Approximate values: calculated results with some random noise added.

We report the approximate PBE0 (-1/-3) charge transition level above the VBM for a Ba_Hf-Li_i pair in monoclinic HfO2 (P21/c) (remark: at or just beyond a band edge in HSE06) as about 5.7 eV.
Note that the approximate r2SCAN diffusion activation energy Q for Ir-vacancy-assisted migration of Ir-site Nb in Ir is about 4.5 eV.
Approximate HSE06 E_mig along [1 2 -1] for Ni_i migration in rhombohedral LaAlO3 (q = +2) (remark: At the highest saddle the closed shell isn't the lowest electronic state; If the spin changes on the way, to 2 unpaired electrons, the barrier in r2SCAN could be as low as 2.36 eV; If the spin changes on the way, to 2 unpaired electrons, the barrier in HSE06 could be as low as 2.08 eV): about 3.2 eV.
With approximate HSE06, the segregation energy E_seg from the Si0.75Ge0.25 interior for a substitutional Zn impurity (Ge or Si site) at the Si0.75Ge0.25-on-Si(110) interface (1.19×10¹⁴ per cm²) (remark: the alloy is an ordered stand-in) is 0.08 eV.
Method: approximate HSE06 + SOC; property: energy change on segregation from the bulk; structure: Si-site C at the junction of amorphous Ti0.50Si0.50 with Si (sample no. 4, layer 1, site no. 1, local environment: 1 Ti, 4 Si); value: about -0.71 eV.
In this work, the vacancy formation energy (VFE) for Ta-vacancy-assisted migration of Ta-site Si in bcc Ta at the approximate r2SCAN level is 3.3 eV.
According to approximate HSE06, the (0/-1) charge transition level below the CBM for Mg on Si's site next to a vacancy of Si in 4H-SiC (P63mc) (remark: Mg_Si–v_Si(0) can rearrange into a lower defect; Mg_Si–v_Si(-1) can rearrange into a lower defect; the host may rearrange around Mg_Si–v_Si(-1); Mg_Si–v_Si can rearrange into a lower defect) equals about 1.5 eV.
Checked the approximate r2SCAN+rVV10 with HSE06 band edges hole Schottky barrier for monolayer MoSSe (S side down) on ZrSiS (remark: this method failed a lab check: a barrier's change between two contacts, against spectra) and got about 1.07 eV.
Question: For the second configuration of the Ir Σ27(115) GB with substitutional H at the compressed site, what is the average segregation energy per defect in approximate r2SCAN (Ansatz, on a learned potential's structure, mesh ang: 45)? Answer: about -0.4 eV.
Q: What is the approximate PBE0 (+2/+1) charge transition level above the VBM for O_i in cubic Y2O3? A: 0.51 eV.
The table lists the approximate HSE06 interface segregation energy E_seg with respect to bulk Ge for As substituting for Ge or Si at the interface of Ge grown on Si0.25Ge0.75(001) (1.59×10¹⁴ per cm²) (remark: the alloy is an ordered stand-in) as about -0.1 eV.
The entry for a Ge_Zr-Hf_Zr pair in monoclinic ZrO2 (P21/c) records the approximate HSE06 metastable (-1/-2) charge transition level above the VBM as 2.91 eV.
Approximate r2SCAN predicts the lowest energy found at a separation of 4.36 Å relative to the nearest-neighbor pair (charge state -2) for a C_O-Sn_Hf pair in monoclinic HfO2 (P21/c) to be 0.8 eV.
Evaluating the hole Schottky barrier for ZnS (001) contacted by Er (remark: this method failed a lab check: a barrier's change between two contacts on one III–V crystal; this method failed a lab check: a barrier's change between two nitrides or other such compounds on Si or Ge; 4f levels left out) with approximate r2SCAN with HSE06 band edges gives 1.81 eV.
Approximate r2SCAN with HSE06 band edges | c-BN (001) contacted by Pd (remark: this method failed its lab check) | electron Schottky barrier | about 3.39 eV
Turning to Cl_i migration in bulk 2H-MoS2 (q = +1), the approximate r2SCAN migration barrier in the (0 0 1) plane amounts to 0.22 eV.
